Compound	Method	Remark	Result
amorphous Sr70Sb30 oxynitride with 12% N	ML-r²SCAN	a learned potential made the glass	predicted Eg including tail states 2.50 eV
amorphous Se70As7Sb3S20	ML-r²SCAN+D3	a learned potential made the glass	predicted electronic gap not counting tail states 1.63 eV
glassy La0.64Al0.36OxNy (N/(N+O) = 0.2)	ML-HSE06	a learned potential made the glass	predicted Eg including tail states 3.72 eV
amorphous As48Sr44Y8 oxynitride with 20% N	ML-r²SCAN	a learned potential made the glass	predicted Eg including tail states 2.88 eV
glassy Si0.45Al0.43Sr0.12OxNy (N/(N+O) = 0.09)	ML-r²SCAN	a learned potential made the glass	predicted Eg including tail states 3.78 eV
glassy SiO2-Al2O3-MgO (30.1 mol% MgO and 15.6 mol% Al2O3, balance SiO2)	ML-r²SCAN	a learned potential made the glass	predicted Eg including tail states 4.33 eV
glassy MgO-doped SiO2 (18 mol% MgO)	ML-r²SCAN	a learned potential made the glass	predicted Eg including tail states 4.59 eV
glassy SiO2-Ta2O5-TiO2 (26.5 mol% TiO2 and 20.5 mol% Ta2O5, balance SiO2)	ML-r²SCAN	a learned potential made the glass	predicted Eg including tail states 3.44 eV
glassy SiO2-SrO (38 mol% SrO, balance SiO2)	ML-HSE06	a learned potential made the glass	predicted Eg including tail states 5.38 eV
amorphous As58La27Al15 oxide	ML-HSE06	a learned potential made the glass	predicted Eg including tail states 4.96 eV
glassy SiO2-SrO-Al2O3 (29.7 mol% SrO and 9.9 mol% Al2O3, balance SiO2)	ML-r²SCAN	a learned potential made the glass	predicted Eg including tail states 4.38 eV
amorphous Si40Y36Ta24 oxide	ML-HSE06	a learned potential made the glass	predicted Eg including tail states 5.22 eV
glassy Se67Ge33	ML-HSE06	a learned potential made the glass	predicted electronic gap not counting tail states 2.21 eV
glassy Si0.69Ta0.31OxNy (N/(N+O) = 0.11)	ML-HSE06	a learned potential made the glass	predicted Eg including tail states 3.95 eV
amorphous Si56Y25Al19 oxynitride with 9% N	ML-HSE06	a learned potential made the glass	predicted Eg including tail states 5.05 eV
glassy Te40Ge31S19Ga10	ML-r²SCAN+D3	a learned potential made the glass	predicted electronic gap not counting tail states 1.18 eV